Surrogate-model predictions

formula  symmetry  system  method  remark  result
HfSiO4  I41/amd  interstitial C next to interstitial Na  ML-predicted HSE06  -  neutral binding energy 3.41 eV
rhombohedral perovskite LaAlO3  -  Ga_La-Li_La complex  estimated HSE06  shallow levels aren't counted  (+2/+1) level measured from the valence band maximum 0.28 eV
bixbyite In2O3  Ia-3  O_i defect paired with the Be_i defect at nearest-neighbour distance  ML-predicted HSE06  -  energy gain upon Be_i(+2) + O_i(-2) → Be_i–O_i(0) 2.45 eV
4H-SiC  P63mc  Sc-on-Si substitution paired with a single O interstitial at nearest-neighbour distance  estimated HSE06  -  binding energy (positive if they attract) (Sc_Si(-1) + O_i(-2) → Sc_Si–O_i(-3)) -0.15 eV